Estimated by a model fitted to DFT

With ML-estimated r2SCAN+rVV10, we obtain for the Ca-terminated orthorhombic perovskite-structured calcium titanate (010)–nickel (001) interface (remark: this method failed a lab check: a work of adhesion's change between two substrates) an ideal work of separation of 1.4 J/m^2.

With ML-estimated r2SCAN+rVV10, we obtain for titanium diselenide (0001) (P-3m1) grown on Ti8C5 (0001) (R-3m) an ideal work of separation of 2.9 J/m^2.

With ML-estimated r2SCAN+rVV10, we obtain for P21/c Pd7Se2(001) on Fm-3m Au(110) an ideal work of separation of 2.5 J/m^2.

With ML-estimated r2SCAN+rVV10, we obtain for lithium nitride (11-20) (P6/mmm) grown on Mg3Nb6O11 (10-10) (P-3m1) an ideal work of separation of 2.7 J/m^2.

Calculations on boron arsenate (100) (I-4) grown on sodium fluoride (100) (Fm-3m) with ML-estimated r2SCAN+rVV10 yield an ideal work of separation of 0.2 J/m^2.

With ML-estimated r2SCAN+rVV10, we obtain for technetium (0001) (P63/mmc) grown on SrSn (111) (Cmcm) an ideal work of separation of 2.2 J/m^2.

With ML-estimated r2SCAN+rVV10, we obtain for nickel disilicide (110) (Fm-3m) grown on triiron silicide (100) (Fm-3m) an ideal work of separation of 3.8 J/m^2.

Calculations on FeNi3 (110) (Pm-3m) grown on gallium phosphate (10-10) (P3121) with ML-estimated r2SCAN+rVV10 (remark: this method failed a lab check: work of separation) yield an ideal work of separation of 1.2 J/m^2.

Calculations on copper niobium sulfide (100) (P-43m) grown on thulium oxyiodide (001) (P4/nmm) with ML-estimated r2SCAN+rVV10 yield an ideal work of separation of 0.5 J/m^2.

With ML-estimated r2SCAN+rVV10, we obtain for Ti8C5 (01-12) (R-3m) grown on VRh3 (100) (Pm-3m) an ideal work of separation of 4.3 J/m^2.

Calculations on hafnium diboride (10-11) (P6/mmm) grown on palladium sulfide (001) (P42/m) with ML-estimated r2SCAN+rVV10 (remark: this method failed a lab check: work of separation) yield an ideal work of separation of 2.8 J/m^2.

With ML-estimated r2SCAN+rVV10, we obtain for Im-3m W(110) on Pnma NaMgF3(010) (remark: this method failed a lab check: work of separation) an ideal work of separation of 0.8 J/m^2.

Calculations on tungsten diselenide (0001) (P63/mmc) grown on lanthanum borate (011) (Pnma) with ML-estimated r2SCAN+rVV10 yield an ideal work of separation of 0.4 J/m^2.

Calculations on P4/mcc TaTe4(100) on I4/mmm Sr4As2O(001) with ML-estimated r2SCAN+rVV10 (remark: this method failed a lab check: work of separation) yield an ideal work of separation of 0.9 J/m^2.

Calculations on FeCo (110) (Pm-3m) grown on cobalt aluminide (110) (Pm-3m) with ML-estimated r2SCAN+rVV10 yield an ideal work of separation of 5.1 J/m^2.

With ML-estimated r2SCAN+rVV10, we obtain for Im-3m Fe(111) on Fm-3m LaS(100) an ideal work of separation of 1.4 J/m^2.

Calculations on Hf3AlN (010) (Cmcm) grown on titanium carbide (100) (Fm-3m) with ML-estimated r2SCAN+rVV10 yield an ideal work of separation of 3.7 J/m^2.

With ML-estimated r2SCAN+rVV10, we obtain for thorium monotelluride (110) (Pm-3m) grown on tetrairon nitride (111) (Pm-3m) an ideal work of separation of 2.7 J/m^2.

With ML-estimated r2SCAN+rVV10, we obtain for HfIr3 (111) (Pm-3m) grown on TbMg (111) (Pm-3m) an ideal work of separation of 3.6 J/m^2.

Calculations on titanium trialuminide (001) (I4/mmm) grown on iron (100) (Im-3m) with ML-estimated r2SCAN+rVV10 yield an ideal work of separation of 4.3 J/m^2.

Calculations on Al3Sc(111) on MoC(10−11) (tungsten carbide structure) with ML-estimated r2SCAN+rVV10 (remark: this method has passed no lab check, and failed one on pairs that react) yield an ideal work of separation of 3.3 J/m^2.

Calculations on nickel antimonide (10-11) (P63/mmc) grown on palladium silicide (0001) (P-62m) with ML-estimated r2SCAN+rVV10 yield an ideal work of separation of 2.6 J/m^2.

Calculations on P21/c As2Se3(010) on I4/mmm Ba2ZrO4(001) with ML-estimated r2SCAN+rVV10 yield an ideal work of separation of 0.5 J/m^2.

With ML-estimated r2SCAN+rVV10, we obtain for ZrMo2 (100) (Fd-3m) grown on Ru4Si3 (001) (Pnma) an ideal work of separation of 4.4 J/m^2.

Calculations on palladium ditelluride (0001) (P-3m1) grown on Nb3Au (100) (Pm-3n) with ML-estimated r2SCAN+rVV10 yield an ideal work of separation of 2.8 J/m^2.

Calculations on nickel monoboride (111) (Cmcm) grown on ruthenium diboride (001) (Pmmn) with ML-estimated r2SCAN+rVV10 yield an ideal work of separation of 3.2 J/m^2.

Calculations on indium (101) (I4/mmm) grown on thorium diselenide (101) (Pnma) with ML-estimated r2SCAN+rVV10 (remark: this method failed a lab check: work of separation) yield an ideal work of separation of 0.5 J/m^2.

With ML-estimated r2SCAN+rVV10, we obtain for ruthenium aluminide (111) (Pm-3m) grown on Ti2AlC (0001) (P63/mmc) an ideal work of separation of 5 J/m^2.

With ML-estimated r2SCAN+rVV10, we obtain for TbMg (111) (Pm-3m) grown on zirconium triselenide (001) (P21/m) (remark: this method failed a lab check: work of separation) an ideal work of separation of 2.5 J/m^2.

With ML-estimated r2SCAN+rVV10, we obtain for VTc (110) (Pm-3m) grown on molybdenum diselenide (0001) (P63/mmc) (remark: this method failed a lab check: work of separation) an ideal work of separation of 1.5 J/m^2.

Calculations on P-3m1 Mg3Nb6O11(11-20) on Pm-3m CsAu(110) with ML-estimated r2SCAN+rVV10 yield an ideal work of separation of 1 J/m^2.

Calculations on P63/mmc Tc(0001) on Fm-3m PbTe(100) with ML-estimated r2SCAN+rVV10 (remark: this method failed a lab check: work of separation) yield an ideal work of separation of 2 J/m^2.